Estimates for ideal, clean interfaces

| Formula | Functional | Remark | Work of separation [J/m²] |
|---|---|---|---|
| P21 HfZrO4(001) [ferroelectric hafnia (100)] on I-42m Zr3GeO8(001) | estimated r2SCAN+rVV10 | - | 3.4 |
| I-42d ZnGeP2(100) covered by Fm-3m ZrB12(100) | estimated r2SCAN+rVV10 | this method failed a lab check: work of separation | 1.9 |
| P4/nmm ZrSiSe(001) covered by Fm-3m HfN(100) | estimated r2SCAN+rVV10 | - | 1.32 |
| P4/mmm TiAlN2(001) [rock salt (100)] covered by Pnma CoB(110) | estimated r2SCAN+rVV10 | - | 3.31 |
| R-3m RbLaSe2(10-14) on Pm-3m KHgF3(110) | estimated r2SCAN+rVV10 | - | 1.07 |
| Nb(110) on B-ended NbB2(0001) | estimated r2SCAN+rVV10 | this method has passed no lab check, and failed one on pairs that react | 6.19 |
| P63/mmc AlTi4N3(0001) on Fm-3m MgO(100) | estimated r2SCAN+rVV10 | this method failed a lab check: work of separation | 0.84 |
| Pm-3m Sr3BiN(100) covered by Pm-3m VTc(111) | estimated r2SCAN+rVV10 | this method failed a lab check: work of separation | 2.02 |